Estimates, from a fitted model

For each compound: ML-estimated formation enthalpy [eV/atom]; ML-estimated incompressibility [GPa]; ML-estimated volume per atom [Å³]; ML-estimated rigidity [gigapascals]
MnSn4 = -0.06 58 23.0 31
Ga4CO4 (Cmc2_1) = -1.71 110 13.88 53
KNbN2 = -0.91 68 17.96 34
osmium(VI) oxide (P4_2/mnm) = -0.96 203 12.54 110
ErHSe = -1.55 89 16.52 60
W2O7Dy2 (Fd-3m) = -2.90 179 12.36 80
Mn2Ge = -0.18 82 13.61 51
Sb1.43P0.57 = -0.01 39.4 26.7 24
PdSn1.6Sb1.4 = -0.38 81 23.6 32
Ti4Te3O14 = -2.36 90 12.53 50
lutetium monoxide = -3.09 168 13.05 90
GaAg3S3 = -0.40 45.6 20.7 12
ZnSb2(H4O3)6 = -1.15 29.7 8.57 15
selenium disulphide = 0.00 10.8 25.9 7.3
Na4Ta2Cr4O19 = -2.13 41.9 14.07 21
La2Tl3F15 = -2.92 70 13.62 25
Mg2NbFePd3O12 = -1.66 164 11.21 69
H2Ni = 0.01 144 5.85 60
Eu2Fe3CuS8 = -1.09 68 19.80 28
Hf2Co = -0.35 115 18.01 34
Cu8N = 0.11 140 11.71 50
Ge3Sb2S6 = -0.35 24.9 24.3 16
Al5Ni2 (P63/mmc) = -0.44 124 14.18 70
GaAg3 = -0.05 97 16.58 25
In3O = -0.61 52 21.4 20
Y5Bi3O12 = -2.88 91 15.29 49
NaTlS2 = -0.69 28.2 23.9 14
Tm6SO12 = -3.55 155 12.77 67
GeBr3 = -0.72 8.5 33.8 4.9
LiTeO3 = -1.56 75 11.30 47
GaB3 = 0.03 150 9.65 110
K2CuO2 = -1.29 43.9 18.23 19